## tetragonal Be3VCr2BRh2 (space group #123)
ML-r2SCAN meta-GGA results
E_coh with spin-orbit coupling: 4.70 eV per atom

## Ti2NiIr (space group I4/mmm)
ML-r2SCAN meta-GGA results
E_coh with spin-orbit coupling: 5.75 eV per atom

## hexagonal AuAgCuZn15NbLi (space group #187)
ML-r2SCAN meta-GGA results
E_coh with spin-orbit coupling: 2.08 eV per atom

## orthorhombic CoSI (space group #59)
ML-r2SCAN+rVV10 results
E_coh with spin-orbit coupling: 3.33 eV per atom

## hexagonal PtIrGa10MnSc3 (space group #187)
ML-r2SCAN meta-GGA results
E_coh with spin-orbit coupling: 3.96 eV per atom

## cubic VGaBCr (space group #227)
ML-r2SCAN meta-GGA results
E_coh with spin-orbit coupling: 4.61 eV per atom

## tetragonal NiHfP2 (space group #129)
ML-r2SCAN meta-GGA results
E_coh with spin-orbit coupling: 5.28 eV per atom

## cubic Ti4Ca11Ge3 (space group #225)
ML-r2SCAN meta-GGA results
E_coh with spin-orbit coupling: 3.20 eV per atom

## rhombohedral Ag9Hf6Y9Ge3Se32 (space group #166)
ML-r2SCAN+rVV10 results
E_coh with spin-orbit coupling: 4.66 eV per atom

## orthorhombic AuBa2O (space group #59)
ML-r2SCAN+rVV10 results
E_coh with spin-orbit coupling: 4.50 eV per atom

## tetragonal Ga9NiW2 (space group #123)
ML-r2SCAN meta-GGA results
E_coh with spin-orbit coupling: 3.71 eV per atom

## tetragonal InAu4Ca2P3 (space group #115)
ML-r2SCAN meta-GGA results
E_coh with spin-orbit coupling: 3.70 eV per atom

## hexagonal AlCrYb (space group #189)
ML-r2SCAN meta-GGA results
E_coh with spin-orbit coupling: 3.28 eV per atom

## tetragonal Sn2GaMg9 (space group #123)
ML-r2SCAN meta-GGA results
E_coh with spin-orbit coupling: 2.14 eV per atom

## orthorhombic PtPdSc2 (space group #65)
ML-r2SCAN meta-GGA results
E_coh with spin-orbit coupling: 5.45 eV per atom

## monoclinic V5Te8 (space group #12)
ML-r2SCAN+rVV10 results
E_coh with spin-orbit coupling: 3.80 eV per atom

## tetragonal CaYbSb2 (space group #129)
ML-r2SCAN meta-GGA results
E_coh with spin-orbit coupling: 3.39 eV per atom

## monoclinic PuCe2K2S6 (space group #12)
ML-r2SCAN+rVV10 results
E_coh with spin-orbit coupling: 4.90 eV per atom

## monoclinic TaBaRbS4 (space group #11)
ML-r2SCAN+rVV10 results
E_coh with spin-orbit coupling: 5.01 eV per atom

## tetragonal InHfSc (space group #107)
ML-r2SCAN meta-GGA results
E_coh with spin-orbit coupling: 4.41 eV per atom

## trigonal SVGaC (space group #164)
ML-r2SCAN meta-GGA results
E_coh with spin-orbit coupling: 5.03 eV per atom

## rhombohedral Mn2Se2S (space group #166)
ML-r2SCAN+rVV10 results
E_coh with spin-orbit coupling: 3.88 eV per atom

## orthorhombic Rh12Ba2Sb7 (space group #74)
ML-r2SCAN meta-GGA results
E_coh with spin-orbit coupling: 4.58 eV per atom

## triclinic P2H15C16NO4 (space group #1)
ML-r2SCAN+rVV10 results
E_coh with spin-orbit coupling: 5.03 eV per atom